Predictions of a model fitted to DFT for real and hypothetical materials (not first-principles results):

According to ML-r²SCAN, ErCuAl in P-62m has a T_lum (film thickness 10 nm) of 25 %.
According to ML-r²SCAN, YNb2Ru5B2 in Cmmm has a T_lum (film thickness 10 nm) of 13 %.
At the ML-r²SCAN level, Al8SiW4 in Cmcm shows a T_lum (film thickness 10 nm) of 23 %.
At the ML-r²SCAN level, Al2V9Sn7Pt2 in I4/mmm shows a T_lum (film thickness 10 nm) of 21 %.
At the ML-r²SCAN+rVV10 level, HgGe2Bi2 in P1 shows a T_lum (film thickness 10 nm) of 14 %.
At the ML-r²SCAN level, ErAuCa in P-62m shows a T_lum (film thickness 10 nm) of 34 %.
According to ML-r²SCAN, Ca10Mg12Ir2Au3 in Pmm2 has a T_lum (film thickness 10 nm) of 42 %.
At the ML-r²SCAN level, PdAuIn in P-62m shows a T_lum (film thickness 10 nm) of 30 %.
At the ML-r²SCAN level, LuAl2Zn2Ga2Fe in Pmmm shows a T_lum (film thickness 10 nm) of 15 %.
At the ML-r²SCAN+rVV10 level, SrTiC in P4/nmm shows a T_lum (film thickness 10 nm) of 54 %.
At the ML-r²SCAN level, Hf3Zn2Mg in Cmmm shows a T_lum (film thickness 10 nm) of 19 %.
At the ML-r²SCAN level, Zr2CoS in R-3m shows a T_lum (film thickness 10 nm) of 26 %.